According to ML-r²SCAN+rVV10 with HSE06 band edges, monolayer SnSe on ZrSiTe (remark: this method failed a lab check) has an electron barrier of 1.42 eV. According to ML-r²SCAN+rVV10 with HSE06 band edges, ML PtS2 in contact with AuAl2 (111) (remark: this method failed a lab check) has an electron barrier of 1.02 eV. According to ML-r²SCAN+rVV10 with HSE06 band edges, ML arsenene in contact with Ru (0001) (remark: this method failed a lab check) has an electron barrier of 0.86 eV. According to ML-r²SCAN+rVV10 with HSE06 band edges, ML BiOI in contact with TiSe2 (remark: this method failed a lab check) has an electron barrier of 0.63 eV. According to ML-r²SCAN+rVV10 with HSE06 band edges, ML WSe2 in contact with ZrSiS (remark: this method failed a lab check) has an electron barrier of 1.35 eV. At the ML-r²SCAN+rVV10 with HSE06 band edges level, ML MoSSe (S side down) in contact with Pb (110) (remark: this method failed a lab check) shows an electron barrier of 0.22 eV. At the ML-r²SCAN+rVV10 with HSE06 band edges level, ML phosphorene in contact with Cu (111) (remark: this method failed a lab check) shows an electron barrier of 0.46 eV. At the ML-r²SCAN+rVV10 with HSE06 band edges level, ML PtTe2 in contact with TiS2 (remark: this method failed a lab check) shows an electron barrier of 1.03 eV. At the ML-r²SCAN+rVV10 with HSE06 band edges level, monolayer GeS on Ti(11-20) (remark: this method failed a lab check) shows an electron barrier of 1.25 eV. At the ML-r²SCAN+rVV10 with HSE06 band edges level, ML SnSe in contact with Zn (0001) (remark: this method failed a lab check) shows an electron barrier of 0.70 eV. According to ML-r²SCAN+rVV10 with HSE06 band edges, ML HfSe2 in contact with Y (0001) (remark: this method failed a lab check) has an electron barrier of 0.17 eV. According to ML-r²SCAN+rVV10 with HSE06 band edges, ML SnO in contact with In (101) (remark: this method failed a lab check) has an electron barrier of 1.57 eV. According to ML-r²SCAN+rVV10 with HSE06 band edges, ML MoSe2 in contact with CoSi2 (110) (remark: this method failed a lab check) has an electron barrier of 0.68 eV. According to ML-r²SCAN+rVV10 with HSE06 band edges, ML BiOI in contact with graphite (remark: this method failed a lab check) has an electron barrier of -0.15 eV. According to ML-r²SCAN+rVV10 with HSE06 band edges, ML MoSi2N4 in contact with Pd (111) (remark: this method failed a lab check) has an electron barrier of 0.70 eV. At the ML-r²SCAN+rVV10 with HSE06 band edges level, ML HfSe2 in contact with Zn (10-10) (remark: this method failed a lab check) shows an electron barrier of 0.24 eV.